Rough figures, taken from calculations and perturbed at random

The La-C pair (La_Hf–C_O) in ferroelectric orthorhombic hafnium oxide was studied in approximate HSE06, where its association energy (C_O•• + La_Hf′ -> (C_O-La_Hf)•, positive means attraction) equals 0.94 eV. Within approximate HSE06, the O-C pair (O_N–C_B) in h-boron nitride is found to have an association energy (C_B× + O_N× -> (C_B-O_N)×, positive means attraction) of 1.4 eV.